# Predictions of a model fitted to DFT for materials that may not exist

When monoclinic AuNaS4O14 in #14 (300 K) is calculated with ML-r²SCAN, the monoisotopic lattice thermal conductivity is 0.91 W m⁻¹ K⁻¹.
When amorphous S86As14 is calculated with ML-r2SCAN+rVV10 (remark: a learned potential made the glass), the Young's modulus is 10.6 GPa.
We ran ML-r²SCAN on the Mn–Lu exchange defect in hexagonal MnLu4SSe6 in #186 (charge: 0) and found that its antisite pair formation energy (nearby sites) is 0.85 eV.
When monoclinic Cu2PbO2 in #15 is calculated with ML-r2SCAN+U+rVV10, the shear modulus G is 19.6 GPa.
When cubic Cu6AcO8Br in #225 is calculated with ML-r2SCAN+U, the predicted VBM–CBM gap is 0.00 eV.
We ran ML-r²SCAN on Rh in Al at 400 K and found that its Gibbs energy of GB segregation is -0.52 eV.
We ran ML-r2SCAN+rVV10 on the neutral point defect Vac_{Cd} in rhombohedral Th5CdS4 in #166 (Cd-rich) and found that its energy of formation is 1.73 eV.
We ran ML-r²SCAN on a Hf3Y gate electrode on amorphous Al2O3 (remark: a learned potential made the glass) and found that its work per unit area to separate the interface without relaxation is 3.69 J m-2.
We ran ML-PBEsol on monoclinic SbP2O6F in #15 (remark: without LO-TO splitting) and found that its highest phonon wavenumber at q = 0 (without LO–TO splitting) is 1256 cm^-1.
When the point defect Mg_{Co} in rhombohedral Co2Ba3O9 in #167 is calculated with ML-r2SCAN with HSE06 band edges (remark: further charges may be stable), the acceptor ionization energy (−/0) is 0.94 eV.
We ran ML-r2SCAN+rVV10 with HSE06 band edges on the interface between Fe(110) and rutile-structured SnO2(101) and found that its barrier height ΦBn is -0.20 eV.
We ran ML-r2SCAN+rVV10 on K3Ca2MgCl9 in P-3m1 and found that its mh* is 2.44 mₑ.
When the (1 0 1) surface plane of orthorhombic SrNaSb in #62 (from the bulk band edges) is calculated with ML-r²SCAN, the ionization potential is 3.13 eV.
We ran ML-r2SCAN+rVV10 with HSE06 band edges on a Cu2ZnGeTe4(100)/TeO2(101) junction and found that its VBM of Cu2ZnGeTe4 relative to TeO2 is 2.54 eV.
We ran ML-r²SCAN on the (101) surface of SrSc2Se4 in Pnma (from the bulk band edges) and found that its ionization potential is 5.83 eV.
We ran ML-r2SCAN+rVV10 with HSE06 band edges on the point defect Mn_{V} in αII-VO5P (remark: further charges may be stable) and found that its (0/+) charge transition level above the VBM is 0.64 eV.
We ran ML-r²SCAN on a NbMo gate electrode on amorphous SiO2 (remark: a learned potential made the glass) and found that its work per unit area to separate the interface without relaxation is 2.03 J m-2.
When rhombohedral BiAg2InCl6 in #146 is calculated with ML-HSE06, the predicted VBM–CBM gap is 3.25 eV.
We ran ML-r²SCAN on the amorphous SiO2/HfO2 interface modified by an oxide layer of 50 at.% B and 50 at.% Ta on a cation basis (remark: a learned potential made the glass; this method failed a lab check; the HfO2 is largely crystalline) and found that its Vth change is -0.218 V.
We ran ML-r²SCAN on orthorhombic NiCo3Mn3Li2Ge3 in #44 and found that its predicted VBM–CBM gap is 0.00 eV.
We ran ML-r2SCAN+rVV10 on monoclinic AgRbSe3 in #15 and found that its average electron effective mass is 0.47 mₑ.
When Fe3Ge deposited on Si(100) is calculated with ML-r2SCAN with HSE06 band edges (remark: this method failed a lab check), the barrier height ΦBn is 0.48 eV.
When a La2O2Se(0001)/cubic C(110) junction is calculated with ML-r2SCAN+rVV10 with HSE06 band edges, the VBM of La2O2Se relative to C is 0.02 eV.
We ran ML-r2SCAN+U on monoclinic PuMnBaO5 in #15 and found that its mh* is 2.35 mₑ.